Approximate values: calculated results with some random noise added.

For the V<sub>O</sub>–V<sub>O</sub> pair in A-type lanthana, the association energy (energy released on pairing) for V<sub>O</sub>[2−] + V<sub>O</sub>[2−] ⇌ (V<sub>O</sub>-V<sub>O</sub>)[4−] expected from approximate PBE0 is about 0.08 eV.
Approximate hybrid DFT (HSE06) predicts the association energy (energy released on pairing) for Fermi level at the conduction band minimum for the Zn<sub>Ga</sub>–Be<sub>Ga</sub> pair in gallium arsenide to be -0.18 eV.
The short answer is that the approximate hybrid DFT (HSE06) association energy (energy released on pairing) for Fermi level in the middle of the gap for Mg on Hf's site next to Si on Hf's site in monoclinic HfO2 (P21/c) is about 0.7 eV.
Question: For the Ti<sub>Al</sub>–S<sub>N</sub> pair in aluminum nitride, what is the association energy (energy released on pairing) for Fermi level in the middle of the gap in approximate hybrid DFT (HSE06)? Answer: -0.58 eV.
This section concerns Mg on Ga's site next to a vacancy of Ga in zinc-blende GaAs (F-43m) (remark: Mg_Ga–v_Ga can rearrange into a lower defect; v_Ga can rearrange into a lower defect), whose association energy (energy released on pairing) for Mg<sub>Ga</sub>[−] + V<sub>Ga</sub>[2−] ⇌ (Mg<sub>Ga</sub>-V<sub>Ga</sub>)[3−] in approximate hybrid DFT (HSE06) is about -0.66 eV.
The association energy (energy released on pairing) for As<sub>Ga</sub>[+] + As<sub>Ga</sub>[2+] ⇌ (As<sub>Ga</sub>-As<sub>Ga</sub>)[3+] for the As<sub>Ga</sub>–As<sub>Ga</sub> pair in gallium arsenide, according to approximate DFT (r2SCAN), is -0.26 eV.
Note on the Nb<sub>Zr</sub>–C<sub>O</sub> pair in monoclinic zirconium dioxide: association energy (energy released on pairing) for C<sub>O</sub>[2+] + Nb<sub>Zr</sub>[+] ⇌ (C<sub>O</sub>-Nb<sub>Zr</sub>)[3+] with approximate DFT (r2SCAN) is 0.60 eV.
The value we adopt for the approximate hybrid DFT (HSE06) association energy (energy released on pairing) for Fermi level at the conduction band minimum of Ca on La's site next to a vacancy of La in rhombohedral LaAlO3 (R-3c) (remark: Ca_La–v_La(-4) may not be converged) is about -0.33 eV.
In approximate hybrid DFT (HSE06), the association energy (energy released on pairing) for Hf<sub>Zr</sub>[0] + Nb<sub>Zr</sub>[+] ⇌ (Hf<sub>Zr</sub>-Nb<sub>Zr</sub>)[+] associated with the Nb<sub>Zr</sub>–Hf<sub>Zr</sub> pair in baddeleyite (zirconium dioxide) is 0.17 eV.
In approximate PBE0, the association energy (energy released on pairing) for Be<sub>Ga</sub>[−] + C<sub>O</sub>[−] ⇌ (Be<sub>Ga</sub>-C<sub>O</sub>)[2−] associated with the C<sub>O</sub>–Be<sub>Ga</sub> pair in beta-gallium(III) oxide (C2/m) is about -0.99 eV.
We report the approximate DFT (r2SCAN) association energy (energy released on pairing) for In<sub>Zn</sub>[+] + In<sub>Zn</sub>[+] ⇌ (In<sub>Zn</sub>-In<sub>Zn</sub>)[2+] for the In<sub>Zn</sub>–In<sub>Zn</sub> pair in zinc oxide as -0.16 eV.
